This document contains no calculations or measurements, only machine-learned estimates of what each named method would give. Some random noise has been added.

For reference, the surrogate r2SCAN film-substrate work of separation (including relaxation, with the impurity remaining on the surface where it is more stable) for B-ended NbB2(0001) (aluminium diboride structure) coated with Au(111), with a sheet density of 1.1e15 Cl atoms per cm² at the boundary (remark: not checked against measurements) is 0.52 J/m2.
Q: What is the surrogate HSE06 pair binding energy for Ca at a site normally held by W and Au occupying one W site on neighbouring sites in bulk 2H-WSe2 (remark: all defects neutral)? A: 0.79 eV.
Entry for Mo at a site normally held by Si immediately neighbouring one Zn atom in place of a host Si atom in Si (Fd-3m): surrogate HSE06 binding energy (energy released when two neutral defects form a neutral pair) = about 0.5 eV.
Result for the Cr(110)/B-ended aluminium diboride-type ScB2(11-21) interface after the addition of 3.6 atoms/nm² of F (remark: this method has passed no lab check, and failed one on pairs that react), surrogate r2SCAN+rVV10 level, work of separation: 3.4 J/m².
For a substitutional Zn atom placed at the YRh-on-Si(001) interface (remark: an idealized interface), the best-site segregation energy (interface minus semiconductor interior) expected from surrogate r2SCAN is -1.85 eV.
Next is the S-on-N substitution next to Au at an interstitial site in Si3N4 (remark: all defects neutral), where surrogate HSE06 puts the pairwise binding energy at 2.63 eV.
Method: surrogate r2SCAN; property: interface segregation energy; structure: a substitutional Bi atom located at the Si(001)/amorphous Zr0.6Tm0.4O1.54N0.17 boundary (remark: an idealized interface; a learned potential made the glass); value: -1.2 eV.
Note on an interface holding 2.6e14 N atoms per square centimetre between Au(001) and X2 oxyorthosilicate-type Y2SiO5(-111) (remark: this method failed a lab check: a work of adhesion's change between two substrates): relaxed film-substrate work of separation with surrogate r2SCAN+rVV10 is about 0.5 J/m2.
Entry for N on the Si sublattice at the Ni (fcc)/Si(001) interface (remark: an idealized interface): surrogate r2SCAN energy of segregation (dopant at the optimal interface site minus dopant in the semiconductor) = -2.59 eV.
The short answer is that the surrogate HSE06 pair dissociation energy (energy needed to split the neutral pair into isolated neutral defects) for MgO (Fm-3m) with Ag substituting for Mg sitting right next to a single Ti interstitial is 6.5 eV.
In this work, the work of adhesion (energy per area to part the interface into relaxed surfaces, leaving the impurity where the energy is lower) for Pt(111) bonded to PdCoO2(01-12) (delafossite structure) with 1.9e14 atoms/cm² of F in between (remark: this method has passed no lab check, and failed one on pairs that react) at the surrogate r2SCAN+rVV10 level is 1.6 J/m2.
Question: For a substitutional Bi atom directly beside Al occupying one Ge site in germanium, what is the binding energy (cost of moving the two defects far apart, all species neutral) in surrogate HSE06? Answer: about 1.2 eV.
At the surrogate r2SCAN level, the segregation energy per dopant atom for Al at a site normally held by Si at the interface of Si(001) with an overlayer of amorphous Hf0.6Mg0.4O1.6 (remark: an idealized interface; a learned potential made the glass) is -1.0 eV.
The binding energy (separated minus paired, all defects neutral) that surrogate HSE06 assigns to θ-Al2O3 containing Cu substituting for Al and Ru on the Al sublattice as nearest neighbours is 0.97 eV.
